According to ML-r²SCAN, MoAl12 in No. 229 has an average speed of sound of 4.93 km/s.
At the ML-r²SCAN level, Ba4La4Ga3Ag2Ru3 in No. 1 shows an average speed of sound of 1.65 km/s.
At the ML-r²SCAN level, Zn7(HAsO4)4(AsO4)2 in No. 2 shows an average speed of sound of 3.06 km/s.
At the ML-r²SCAN+rVV10 level, CsAlSe2 in No. 140 shows an average speed of sound of 1.90 km/s.
At the ML-r²SCAN level, Hf3In5Ga10W3 in No. 123 shows an average speed of sound of 2.58 km/s.
According to ML-r²SCAN, Rh5TiZn4 in No. 123 has an average speed of sound of 3.16 km/s.
At the ML-r²SCAN level, ScTa2BiPbO9 in No. 36 shows an average speed of sound of 3.19 km/s.
At the ML-r²SCAN+U level, Y2TaWO6 in Fm-3m shows an average speed of sound of 3.23 km/s.